A fitted model's guesses for possibly hypothetical materials (not first-principles results):

We ran ML-r2SCAN+rVV10 on the Mn2Te bilayer (remark: this method failed a lab check) and found that its W_sep is 0.397 J/m².
We ran ML-r2SCAN+rVV10 on the LaB2Se6 bilayer (remark: this method failed a lab check) and found that its W_sep is 0.308 J/m².
We ran ML-r2SCAN+rVV10 on the AgAuI4 bilayer (remark: this method failed a lab check) and found that its W_sep is 0.262 J/m².
When the V2Te2O7F2 bilayer is calculated with ML-r2SCAN+rVV10 (remark: this method failed a lab check), the W_sep is 0.795 J/m².